Formula	Space group	Theory	Maximum g33 over all directions [mV m/N]
C4H12BiKO12Ca	P1	ML-r2SCAN+rVV10 and r2SCAN	169
tetragonal Ag1 Ga3 P2 S2	P-4m2, tetragonal	ML-r2SCAN+rVV10 and r2SCAN	16
Sn4OF6	P212121	ML-r²SCAN	66
tetragonal Ag1 Ge1 In1 Te4	I-4, tetragonal	ML-r2SCAN+rVV10 and r2SCAN	36
Al2P4O13	C2221	ML-r²SCAN	23
monoclinic Ag2 Be1 C1 S3 Se1	Cm, monoclinic	ML-r²SCAN	74
melilite-type La2Be2GeO7	-	ML-r²SCAN	13
rhombohedral Al4 As4 Hg1 S1	R3m, rhombohedral	ML-r²SCAN	16
tetragonal Ba4 Ga4 Sn1 Te12	P-421c, tetragonal	ML-r2SCAN+rVV10 and r2SCAN	20
monoclinic Co1 Cu1 Mg1 O3	Cm, monoclinic	ML-r²SCAN	39
cubic Ag2 Ge1 Li3 P3 Se10 Sr1	P23, cubic	ML-r2SCAN+rVV10 and r2SCAN	59
KSr4(AlO3)3	Ama2	ML-r²SCAN	20
Li3Al2GaTe3Se3	Cc	ML-r2SCAN+rVV10 and r2SCAN	51
orthorhombic Li3 S2 Se2 V1	Cmm2, orthorhombic	ML-r²SCAN	130
rhombohedral Al3 Ge2 Sb3	R3m, rhombohedral	ML-r²SCAN	12
triclinic Ba3 La1 Mn2 O12 W2	P1, triclinic	ML-r2SCAN+U and HSE06	11
orthorhombic Ga1 Rb1 Se1 Te1	I212121, orthorhombic	ML-r2SCAN+rVV10 and r2SCAN	38
trigonal Ba2 O2 S1 Sr2 Te1	P3m1, trigonal	ML-r²SCAN	78
tetragonal Al1 Ga1 Mn1 O4	P4122, tetragonal	ML-r2SCAN+U and HSE06	0
Na2Te4MoF6	Fdd2	ML-r2SCAN+rVV10 and HSE06	160
orthorhombic N2 Zn1	Pna21, orthorhombic	ML-r²SCAN	32
δ1-lithium zinc phosphate	-	ML-r²SCAN	56
orthorhombic Ca4 Ga4 Se12 Sn1	Pba2, orthorhombic	ML-r2SCAN+rVV10 and r2SCAN	50
monoclinic C19H17BrO2	P21, monoclinic	ML-r²SCAN	127
monoclinic Au1 Cd1 Ga1 S3	Cm, monoclinic	ML-r²SCAN	83
tetragonal Mg2 Mn1 N4 W1	I-42m, tetragonal	ML-r2SCAN and HSE06	46
hexagonal Cd1 Hg1 Se1 Te1	P-62c, hexagonal	ML-r2SCAN+rVV10 and r2SCAN	42
trigonal O9 Si4 Sr1	P321, trigonal	ML-r²SCAN	0
orthorhombic LiCd(CO3)(OH)	Pmn21, orthorhombic	ML-r²SCAN	152
hexagonal Ba1 O9 Si3 Ti1	P-6c2, hexagonal	ML-r²SCAN	6
AlSbO3	R3m	ML-r²SCAN	166
trigonal Ca1 O6 Pd1 Te1	P312, trigonal	ML-r²SCAN	24